# Learned estimates of DFT results for possibly hypothetical materials (not first-principles results)

ML-r2SCAN+rVV10, quasi-harmonic to first order predicts that trigonal K10Ba2Sn5Rh2 (P-3m1) has a direction-averaged linear expansion coefficient αL(300 K) computed with the r2SCAN functional of 27.1 ppm/°C. ML-r2SCAN+rVV10, quasi-harmonic to first order predicts that CsSnSb (P63mc) has a direction-averaged linear expansion coefficient αL(300 K) computed with the r2SCAN functional of 15.0 ppm/°C. ML-r2SCAN, quasi-harmonic to first order gives tetragonal BaLaCuO2(BO3) (P4bm) a direction-averaged linear expansion coefficient αL(300 K) computed with the r2SCAN functional of 12.2 ppm/°C. ML-r2SCAN, quasi-harmonic to first order predicts that orthorhombic FeSi5Ru4W (Cmm2) has a direction-averaged linear expansion coefficient αL(300 K) computed with the r2SCAN functional of 7.2 ppm/°C. ML-r2SCAN, quasi-harmonic to first order predicts that cubic Ag3KNa2Fe2F12 (Pn-3m) has a direction-averaged linear expansion coefficient αL(300 K) computed with the r2SCAN functional of 26.9 ppm/°C. ML-DFT-r2SCAN gives Mn3Co20Pt6 (Fm-3m) a mean linear CTE at 300 K of 11.6 ppm/°C. ML-DFT-r2SCAN gives Fe2Ni3Si (Fd-3m) a mean linear CTE at 300 K of 11.2 ppm/°C. ML-r2SCAN, quasi-harmonic to first order predicts that monoclinic Mn2SiPdO8 (Cm) has a direction-averaged linear expansion coefficient αL(300 K) computed with the r2SCAN functional of 5.1 ppm/°C.